Estimates, from a fitted model

Columns: ML-estimated band gap [eV]; ML-estimated thermal conductivity k [W/mK]
In3 Lu1 O6 | 3.29 9
Tl3Ti0.1Sb0.9Br6 | 2.26 0.26
Li1.84Tl0.16SrSnS4 | 2.89 1.4
BaLi2Si0.04Ge0.96S4 | 3.65 2.0
CuP1.95As0.05 | 1.48 2.8
Ga1 Na3 Sb2 [Ibam, #72] | 0.83 1.3
Li0.1Zn1.16Cu1.62Sn0.99Se4 | 1.07 2.5
Sn0.08Ge0.92Se | 1.10 1.0
HoCr0.3Fe0.7O3 | 1.92 3.2
RbGdCdS3 | 3.42 1.2
Mg1 Rb4 Se6 Si2 | 2.89 0.59
Ga2 Ge1 Rb2 S6 | 3.22 1.1
Ag5 O5 Ta1 | 1.94 0.9
Ni0.09Cd0.91S | 2.25 3.0
As6 Gd4 Hf3 Li6 O30 | 5.12 2.4
Al0.7In0.3N | 3.69 20
Ti0.96Sb0.04O2 [I41/amd] | 3.21 8
Hf4 Rb10 S17 Sr4 | 3.25 1.1
LiCrSi1.9Ge0.1O6 | 3.93 4.8
MnGeO4 | 2.04 11
CsLi0.1W1.9O6 | 3.31 1.9
La0.9Y0.1GeBO5 | 5.81 3.0
NaLaGeS4 | 3.28 1.3
Co1 O1 S1 Sr1 | 1.38 2.6
Zn0.63Cd0.37Te | 1.96 2.5
CsZn4P0.2As2.8 | 0.93 1.3
Na2 Se6 Sn2 Zn1 | 2.14 0.9
CdB2S4 | 3.48 3.2
Na0.05K0.95SnAsS5 | 2.18 1.0
Al4 Hg1 Sb4 Te1 | 1.37 3.3
Cl3 N1 Rb2 Re1 | 1.79 0.8
I5 Pb2 Rb1 | 2.47 0.33